## Zr3GeO8 in P-1, No. 2
ML-r2SCAN, of the electrons alone, at long wavelengths results
birefringence Δn: 0.08

## Ag3TlO2 in R-3m
ML-HSE06 hybrid DFT results
birefringence Δn: 0.06

## Ca(BF4)2 in C2/c, No. 15
ML-r2SCAN and r2SCAN+rVV10 results
birefringence Δn: 0.01

## Mg3Nb3CrFe2O15 in P-4, No. 81
ML-HSE06 hybrid DFT results
birefringence Δn: 0.05

## CsMgInS3 in Cmcm, No. 63
ML-r2SCAN and HSE06 results
birefringence Δn: 0.15

## BaSrPdO3 in C2/m, No. 12
ML-r2SCAN meta-GGA results
birefringence Δn: 0.29

## SrCu2Ge2O7 in Pnma, No. 62
ML-r2SCAN and HSE06 results
birefringence Δn: 0.11

## Y3CrGaS7 in P6_3, No. 173
ML-HSE06 hybrid DFT results
birefringence Δn: 0.11

## CsBiMo2O8 in C2/c, No. 15
ML-HSE06 hybrid DFT results
birefringence Δn: 0.07

## NiHf2O6 in P2_12_12_1, No. 19
ML-HSE06 hybrid DFT results
birefringence Δn: 0.14

## SiO in Pmna
ML-HSE06 hybrid DFT results
birefringence Δn: 0.45

## CaSiN2 in Cmce, No. 64
ML-r2SCAN, of the electrons alone, at long wavelengths results
birefringence Δn: 0.05

## Ba2CdAsP in Pmmn
ML-HSE06 hybrid DFT results
birefringence Δn: 0.26

## LiNd2AlO6 in P2_1/c, No. 14
ML-r2SCAN and HSE06 results
birefringence Δn: 0.07

## Ti2GeO5 in C2/c, No. 15
ML-HSE06, of the electrons alone, at long wavelengths results
birefringence Δn: 0.10

## YMg4Zn2Te6Se2 in P-1, No. 2
ML-r2SCAN and r2SCAN+rVV10 results
birefringence Δn: 0.22

## SrY3Ta3ZnO14 in R-3m, No. 166
ML-HSE06 hybrid DFT results
birefringence Δn: 0.03

## Cu3Ag3Sn5S9 in Pnma, No. 62
ML-HSE06 hybrid DFT results
birefringence Δn: 0.15

## TiTe2PSe2 in P2, No. 3
ML-HSE06, on the structure from r2SCAN+U, of the electrons alone, at long wavelengths results
birefringence Δn: 0.84

## Na3Mg2SbS6 in C2/m
ML-HSE06 hybrid DFT results
birefringence Δn: 0.27

## Mn6CoO8 in Fm-3m, No. 225
ML-r2SCAN+U and HSE06 results
birefringence Δn: 0.00

## AlNpO4 in C2
ML-HSE06 hybrid DFT results
birefringence Δn: 0.22

## Pr3PdO2N3 in Fmm2, No. 42
ML-HSE06 hybrid DFT results
birefringence Δn: 0.48

## Gd3(GaO3)S3 in P-1, No. 2
ML-HSE06 hybrid DFT results
birefringence Δn: 0.07

## ZnGa2Se3S in P1
ML-HSE06 hybrid DFT results
birefringence Δn: 0.03

## LaCaB3O7 in I41/acd
ML-HSE06 hybrid DFT results
birefringence Δn: 0.02

## Cs2Se2 in P-62m, No. 189
ML-HSE06 hybrid DFT results
birefringence Δn: 0.21

## Ca11MnGa6O22 in Pnma, No. 62
ML-HSE06, on the structure from r2SCAN+U, of the electrons alone, at long wavelengths results
birefringence Δn: 0.03

## Na4Mn5O12 in R-3m
ML-HSE06 hybrid DFT results
birefringence Δn: 0.67

## MgHgTe2 in P-4m2, No. 115
ML-HSE06 hybrid DFT results
birefringence Δn: 0.04

## Ba7Ti5Nb4Zn2Te2O35 in P2_1/c, No. 14
ML-r2SCAN meta-GGA results
birefringence Δn: 0.10

## Sm6HgGe2S14 in P3, No. 143
ML-r2SCAN, of the electrons alone, at long wavelengths results
birefringence Δn: 0.01